ML-r2SCAN predicts that Sr3Mn2O8 (R-3m) (remark: without LO-TO splitting) has a highest phonon wavenumber at q = 0 (without LO–TO splitting) of 857 cm-1.
ML-GW (G₀W₀@HSE06) predicts that ZnAu2SnN4 (I-42m) has a predicted energy gap of 0.52 eV.
ML-r2SCAN+rVV10 gives the cubic YB6(111)/cubic AlAs(110) interface (remark: this method failed a lab check) an ideal work of separation (W_sep) of 0.85 J/m2.
ML-r2SCAN gives the (0 0 1) surface of Zr3TiGe4O12 (Pm) a surface energy γ of 0.61 J/m2.
ML-r2SCAN gives La15In2B4As4N8O6 (R3m) a bulk modulus of 100 GPa.
ML-r2SCAN, quasi-harmonic to first order predicts that Hf2Rh5AgB (P4/mmm) has a mean linear thermal expansion coefficient at 300 K from r2SCAN of 8.3 ×10⁻⁶ K⁻¹.
ML-r2SCAN+rVV10 predicts that GaGeAsS (P3m1) has an enthalpy of formation of -0.39 eV atom⁻¹.
ML-r2SCAN with hybrid band edges predicts that the amorphous La0.6Ga0.4O1.5/GaAs interface (remark: a learned potential made the glass; this method failed a lab check) has a band offset CBM(La0.6Ga0.4O1.5) − CBM(GaAs) of 1.58 eV.